Estimated by a model fitted to DFT

## beta-Ga₂O₃, substitutional nitrogen impurity at the oxygen site next to a substitutional molybdenum impurity at the gallium site
ML-estimated HSE06 hybrid DFT results
remark: shallow levels aren't counted
transition level above valence band (+2/+1): 2.23 eV

## wurtzite BeO, interstitial chromium atom next to a substitutional titanium impurity at the beryllium site
ML-predicted HSE06 hybrid DFT results
remark: shallow levels aren't counted
transition level above valence band (+4/+3): 2.52 eV

## cubic calcium fluoride CaF₂ (Fm3̄m), fluorine interstitial next to a substitutional silicon impurity at the calcium site
ML-estimated HSE06 hybrid DFT results
remark: shallow levels aren't counted
transition level above valence band (+1/-1): 6.97 eV

## sphalerite (ZnS), substitutional silicon impurity at the zinc site next to a substitutional gallium impurity at the zinc site
surrogate HSE06 hybrid DFT results
remark: shallow levels aren't counted
transition level above valence band (+3/+1): 1.92 eV

## rutile SnO₂ (P4₂/mnm), interstitial sodium atom next to an interstitial manganese atom
estimated HSE06 hybrid DFT results
remark: shallow levels aren't counted
transition level above valence band (+3/+2): 1.71 eV

## corundum (Al₂O₃), substitutional strontium impurity at the aluminum site next to a substitutional rhenium impurity at the aluminum site
ML-predicted HSE06 hybrid DFT results
remark: shallow levels aren't counted
transition level above valence band (0/-1): 5.13 eV

## rhombohedral perovskite LaAlO₃, substitutional titanium impurity at the aluminum site next to a substitutional arsenic impurity at the lanthanum site
surrogate HSE06 hybrid DFT results
remark: shallow levels aren't counted
transition level above valence band (+3/+1): 2.26 eV

## ceria (CeO₂) (Fm3̄m), oxygen-site vacancy next to a substitutional magnesium impurity at the cerium site
ML-HSE06 hybrid DFT results
remark: shallow levels aren't counted
transition level above valence band (0/-1): 3.19 eV